Rough figures, taken from calculations and perturbed at random

ordered Hf0.5Zr0.5O2 (Pc, monoclinic), complex formed by Si replacing Hf and a Zr monovacancy (Si_Hf–V_Zr), ordered alloy | approximate HSE06 (remark: the host may rearrange around Si_Hf–v_Zr(-1); Si_Hf–v_Zr(-4) may not be converged; Si_Hf–v_Zr can rearrange into a lower defect) | transition level above valence band (-1/-4) 1.85 eV
baddeleyite-type hafnium(IV) oxide, complex formed by Al replacing Hf and Ta replacing Hf (Al_Hf–Ta_Hf) | approximate HSE06 (remark: the host may rearrange around Al_Hf–Ta_Hf(+2)) | transition level above valence band (+2/+1) 0.13 eV